| crystal | theory | remark | wetting angle θ [degrees] |
|---|---|---|---|
| interface between TiN(001) and K-terminated KMgF<sub>3</sub>(001) (cubic perovskite type) | ML-r²SCAN+rVV10 | this method failed a lab check | 144 |
| interface between CuAu(101) and B-terminated HfB<sub>2</sub>(0001) (aluminium diboride type) | ML-r²SCAN+rVV10 | this method failed a lab check | 0 |
| interface between V(110) and YAlO<sub>3</sub>(100) (orthorhombic perovskite type) | ML-r²SCAN+rVV10 | this method failed a lab check | 102 |
| Cu(111) on ZrC(001) (rock salt structure) | ML-r²SCAN+rVV10 | this method failed a lab check | 71 |
| interface between Ga(010) and Mo<sub>2</sub>N(101) (anti-anatase type) | ML-r²SCAN+rVV10 | this method failed a lab check | 20 |
| In(101) on Cu2O(111) (cuprite structure) | ML-r²SCAN+rVV10 | this method failed a lab check | 4 |
| Ru(0001) on V2C(111) (ζ-Fe2N structure) | ML-r²SCAN+rVV10 | this method failed a lab check | 68 |
| interface between Mg(0001) and Sr-terminated SrZrO<sub>3</sub>(010) (orthorhombic perovskite type) | ML-r²SCAN+rVV10 | this method failed a lab check | 84 |
| interface between Cu<sub>3</sub>Au(111) and TiC(110) (rock salt type) | ML-r²SCAN+rVV10 | this method failed a lab check | 8 |
| interface between NiAl(110) and LiTaO<sub>3</sub>(10−10) (lithium niobate type) | ML-r²SCAN+rVV10 | this method failed a lab check | 119 |
| interface between Pt(001) and Ta<sub>2</sub>C(0001) (anti-CdI2 type) | ML-r²SCAN+rVV10 | this method failed a lab check | 0 |
| Cu(111) on O-ended PdCoO2(0001) (delafossite structure) | ML-r²SCAN+rVV10 | this method failed a lab check | 56 |
| interface between Cr(110) and OsO<sub>2</sub>(110) (rutile type) | ML-r²SCAN+rVV10 | this method failed a lab check | 77 |
| interface between Al(111) and MoB<sub>2</sub>(10−14) (rhombohedral MoB<sub>2</sub> type) | ML-r²SCAN+rVV10 | this method failed a lab check | 1 |
| interface between Al(001) and WSi<sub>2</sub>(110) (molybdenum disilicide type) | ML-r²SCAN+rVV10 | this method failed a lab check | 1 |
| Ba(110) on WO3(−101) (monoclinic tungsten trioxide structure) | ML-r²SCAN+rVV10 | this method failed a lab check | 3 |
| interface between Mg(0001) and PtCoO<sub>2</sub>(01−12) (delafossite type) | ML-r²SCAN+rVV10 | this method failed a lab check | 0 |
| interface between Ca(111) and Sn-terminated CaSnO<sub>3</sub>(010) (orthorhombic perovskite type) | ML-r²SCAN+rVV10 | this method failed a lab check | 0 |
| interface between Cu<sub>3</sub>Au(111) and Y-terminated YB<sub>2</sub>(0001) (aluminium diboride type) | ML-r²SCAN+rVV10 | this method failed a lab check | 18 |
| interface between Au(001) and TiSi-terminated Ti<sub>5</sub>Si<sub>3</sub>(10−11) (Mn5Si3 type) | ML-r²SCAN+rVV10 | this method failed a lab check | 0 |
| interface between Ir(111) and Ti-terminated Ti<sub>5</sub>Si<sub>3</sub>(10−11) (Mn5Si3 type) | ML-r²SCAN+rVV10 | this method failed a lab check | 38 |
| interface between TiN(001) and SnO<sub>2</sub>(110) (rutile type) | ML-r²SCAN+rVV10 | this method failed a lab check | 91 |
| interface between Pt(111) and Al-terminated Ti<sub>2</sub>AlC(0001) (211 MAX type) | ML-r²SCAN+rVV10 | this method failed a lab check | 0 |
| interface between Pd(001) and MgO(001) (rock salt type) | ML-r²SCAN+rVV10 | this method failed a lab check | 119 |